Estimated by a model fitted to DFT

At the ML-estimated r2SCAN+rVV10 level, Cmcm BaPdS2(110) on P63/mmc MoSe2(0001) shows a work of separation of 0.36 J/m².

At the ML-estimated r2SCAN+rVV10 level, a SrCaSi(100)/rhombohedral gallium oxide (101̄1) junction shows a work of separation of 2.37 J/m².

According to ML-estimated r2SCAN+rVV10, a TbHg(110)/LuPd(100) junction has a work of separation of 2.4 J/m².

At the ML-estimated r2SCAN+rVV10 level, a silver oxide (100)/magnesium antimonate (100) junction shows a work of separation of 1.63 J/m².

At the ML-estimated r2SCAN+rVV10 level, Fm-3m Co2MnGa(110) on P4mm BaTiO3(110) (remark: this method failed a lab check: work of separation) shows a work of separation of 1.65 J/m².

According to ML-estimated r2SCAN+rVV10, Al₃Sc(111) bonded to N-terminated ditantalum nitride (0001) (remark: this method has passed no lab check, and failed one on pairs that react) has a work of separation of 3.08 J/m².

At the ML-estimated r2SCAN+rVV10 level, I41/amd Sn(101) on Cmcm CrB(010) shows a work of separation of 3.1 J/m².

According to ML-estimated r2SCAN+rVV10, a hafnium dodecaboride (111)/titanium(III) oxide (0001) junction has a work of separation of 3.83 J/m².

According to ML-estimated r2SCAN+rVV10, a Ti₂AlN(0001)/ScNiBi(100) junction (remark: this method failed a lab check: work of separation) has a work of separation of 2.95 J/m².

At the ML-estimated r2SCAN+rVV10 level, a cobalt monogermanide (100)/CoPt(001) junction shows a work of separation of 3.54 J/m².

At the ML-estimated r2SCAN+rVV10 level, P-6m2 MoP(0001) on Im-3m Mo(110) shows a work of separation of 5.56 J/m².

According to ML-estimated r2SCAN+rVV10, a LaCd(111)/hexagonal molybdenum disulfide (0001) junction (remark: this method failed a lab check: work of separation) has a work of separation of 1.33 J/m².

At the ML-estimated r2SCAN+rVV10 level, a Ta₂Se₃(101̄)/strontium peroxide (001) junction (remark: this method failed a lab check: work of separation) shows a work of separation of 0.35 J/m².

At the ML-estimated r2SCAN+rVV10 level, rhodium(111) bonded to B-terminated vanadium diboride (0001) (remark: this method has passed no lab check, and failed one on pairs that react) shows a work of separation of 4.99 J/m².

According to ML-estimated r2SCAN+rVV10, Cmcm NiB(010) on P63/mmc SrAgP(10-12) (remark: this method failed a lab check: work of separation) has a work of separation of 1.72 J/m².

At the ML-estimated r2SCAN+rVV10 level, a lead sulfide (100)/Ge₂As₂Te₅(0001) junction shows a work of separation of 0.34 J/m².

At the ML-estimated r2SCAN+rVV10 level, Li(110) on BeO(11−20) (wurtzite structure) (remark: this method failed a lab check: a work of adhesion's change between two substrates) shows a work of separation of 0.76 J/m².

At the ML-estimated r2SCAN+rVV10 level, a Pd₇Se₄(100)/barium hexafluorotitanate (101̄0) junction (remark: this method failed a lab check: work of separation) shows a work of separation of 0.33 J/m².

According to ML-estimated r2SCAN+rVV10, Pm-3m YB6(111) on P-3m1 TiS2(0001) (remark: this method failed a lab check: work of separation) has a work of separation of 0.89 J/m².

At the ML-estimated r2SCAN+rVV10 level, a TbHg(100)/Ca₃SiO(001) junction (remark: this method failed a lab check: work of separation) shows a work of separation of 1.56 J/m².

At the ML-estimated r2SCAN+rVV10 level, a Zr₅Si₃(0001)/neodymium oxyselenide (0001) junction (remark: this method failed a lab check: work of separation) shows a work of separation of 1.79 J/m².

According to ML-estimated r2SCAN+rVV10, a lead fluorobromide (001)/barium stannate (100) junction has a work of separation of 0.47 J/m².

According to ML-estimated r2SCAN+rVV10, a Ti₃Se₄(101̄0)/bismuth orthosilicate (100) junction (remark: this method failed a lab check: work of separation) has a work of separation of 1.6 J/m².

According to ML-estimated r2SCAN+rVV10, a diyttrium carbide (101̄4)/aluminum antimonide (110) junction (remark: this method failed a lab check: work of separation) has a work of separation of 1.67 J/m².

According to ML-estimated r2SCAN+rVV10, an orthorhombic cesium lead bromide (010)/yttrium fluorosulfide (101̄0) junction has a work of separation of 0.37 J/m².

At the ML-estimated r2SCAN+rVV10 level, a lutetium nitride (100)/Mg₂PN₃(100) junction shows a work of separation of 0.87 J/m².

At the ML-estimated r2SCAN+rVV10 level, a terbium(101̄0)/NbRu(101) junction shows a work of separation of 3.33 J/m².

According to ML-estimated r2SCAN+rVV10, R-3m HgIn(01-12) on Pm-3m VIr3(111) has a work of separation of 2.67 J/m².

At the ML-estimated r2SCAN+rVV10 level, P42/nmc ZrO2(100) on Cmc21 Ca3Ti2O7(100) shows a work of separation of 1.24 J/m².

At the ML-estimated r2SCAN+rVV10 level, a Nb₆C₅(021)/molybdenum phosphide (101̄0) junction shows a work of separation of 2.62 J/m².

According to ML-estimated r2SCAN+rVV10, an aluminum(100)/disilicon dinitride oxide (100) junction (remark: this method failed a lab check: work of separation) has a work of separation of 2.52 J/m².

According to ML-estimated r2SCAN+rVV10, a NbIr₃(110)/scandium digermanide (021) junction has a work of separation of 4.29 J/m².